## tetragonal Mo₅Si₃(110) contact to rhombohedral RbDyO₂(0001)
ML-r2SCAN+rVV10 with HSE06 band edges results
remark: this method failed a lab check; 4f levels left out
electron injection barrier: 4.35 eV

## L12 CuAu₃(110) contact to tetragonal CuGaTe₂(103)
ML-r2SCAN+rVV10 with HSE06 band edges results
remark: this method failed a lab check
electron injection barrier: 0.87 eV

## fcc Pd(110) contact to M'-GdTaO₄(111̄)
ML-r2SCAN+rVV10 with HSE06 band edges results
remark: this method failed a lab check; 4f levels left out
electron injection barrier: 2.22 eV

## hexagonal ZrB₂(0001) contact to orthorhombic Ag₂BaSnSe₄(100)
ML-r2SCAN+rVV10 with HSE06 band edges results
remark: this method failed a lab check
electron injection barrier: 0.84 eV

## cubic TiW(110) [bcc (110)] contact to c-BN(110)
ML-r2SCAN+rVV10 with HSE06 band edges results
remark: this method failed a lab check
electron injection barrier: 3.12 eV

## hexagonal TaB₂(101̄1) contact to tetragonal Th₂N₂Te(103)
ML-r2SCAN+rVV10 with HSE06 band edges results
remark: this method failed a lab check
electron injection barrier: 1.06 eV

## trigonal Ti₃O(0001) contact to hexagonal InN(101̄0)
ML-r2SCAN+rVV10 with HSE06 band edges results
remark: this method failed a lab check
electron injection barrier: -0.78 eV

## cubic TiW(110) [bcc (110)] contact to cubic TiCoSb(110)
ML-r2SCAN+rVV10 with HSE06 band edges results
remark: this method failed a lab check
electron injection barrier: 0.49 eV

## P63/mmc Hf(10-10) on Fm-3m RbF(100), fit 2
ML-r2SCAN+rVV10 with HSE06 band edges results
remark: this method failed a lab check
electron injection barrier: 0.63 eV

## tetragonal TiAlN₂(001) [rock salt (100)] contact to hexagonal CdS(112̄0)
ML-r2SCAN+rVV10 with HSE06 band edges results
remark: this method failed a lab check
electron injection barrier: -0.03 eV

## fcc Rh(110) contact to fergusonite GdNbO₄(010)
ML-r2SCAN+rVV10 with HSE06 band edges results
remark: this method failed a lab check; 4f levels left out
electron injection barrier: 1.15 eV

## cubic V₃Si(111) contact to monoclinic Y₂GeO₅(201̄)
ML-r2SCAN+rVV10 with HSE06 band edges results
remark: this method failed a lab check
electron injection barrier: 1.30 eV

## Fm-3m Co(111) on R3m GeTe(11-20)
ML-r2SCAN+rVV10 with HSE06 band edges results
remark: this method failed a lab check
electron injection barrier: 0.45 eV

## cubic TiC(100) contact to X₁-La₂SiO₅(100)
ML-r2SCAN+rVV10 with HSE06 band edges results
remark: this method failed a lab check
electron injection barrier: 3.02 eV

## tetragonal MoO₂(101) contact to palmierite-type Ba₃P₂O₈(0001)
ML-r2SCAN+rVV10 with HSE06 band edges results
remark: this method failed a lab check
electron injection barrier: 2.65 eV

## trigonal Sb₂Te(0001) contact to stannite Cu₂CdGeTe₄(001)
ML-r2SCAN+rVV10 with HSE06 band edges results
remark: this method failed a lab check
electron injection barrier: 0.20 eV

## orthorhombic Y₃Ge₄(001) contact to rhombohedral MgB₉N(0001)
ML-r2SCAN+rVV10 with HSE06 band edges results
remark: this method failed a lab check
electron injection barrier: 0.98 eV

## R-3c Ti2O3(0001) on P-3m1 Ba5Ta4O15(0001)
ML-r2SCAN+rVV10 with HSE06 band edges results
remark: this method failed a lab check
electron injection barrier: 0.28 eV

## fcc Cu(111) contact to cubic ZrO₂(111)
ML-r2SCAN+rVV10 with HSE06 band edges results
remark: this method failed a lab check
electron injection barrier: 1.30 eV

## cubic LaZn(100) contact to rhombohedral NiTiO₃(0001)
ML-r2SCAN+rVV10 with HSE06 band edges results
remark: this method failed a lab check
electron injection barrier: 0.68 eV

## cubic TiN(100) contact to trigonal B₂O₃(101̄1), lattice match 2
ML-r2SCAN+rVV10 with HSE06 band edges results
remark: this method failed a lab check
electron injection barrier: 2.29 eV

## C15 LuIr₂(111) contact to orthorhombic Si₂N₂O(010), lattice match 3
ML-r2SCAN+rVV10 with HSE06 band edges results
remark: this method failed a lab check
electron injection barrier: 3.74 eV

## bcc W(110) contact to orthorhombic Al₂TiO₅(010)
ML-r2SCAN+rVV10 with HSE06 band edges results
remark: this method failed a lab check
electron injection barrier: 0.64 eV

## monoclinic MoO₂(100) contact to rhombohedral Sb₂TeSe₂(0001)
ML-r2SCAN+rVV10 with HSE06 band edges results
remark: this method failed a lab check
electron injection barrier: -0.19 eV